Estimates for ideal, clean interfaces

Task: estimate the ML-predicted r²SCAN+rVV10 result for cubic HfO2 (111)/hexagonal AlN (0001)A.
Answer: ideal work of separation 3 J m⁻²

Q: What does ML-predicted r²SCAN+rVV10 give for hexagonal Hf3Al3C5 (0001)/α-W (100)?
A: The ideal work of separation is 4.1 J m⁻².

Q: What does ML-predicted r²SCAN+rVV10 give for orthorhombic Ru5Si3 (010)/orthorhombic AgCuS (110) (remark: this method failed a lab check: work of separation)?
A: The ideal work of separation is 2.5 J m⁻².

Q: What does ML-predicted r²SCAN+rVV10 give for tetragonal SrCu2O2 (100)/hexagonal AlN (11-20)?
A: The ideal work of separation is 2.6 J m⁻².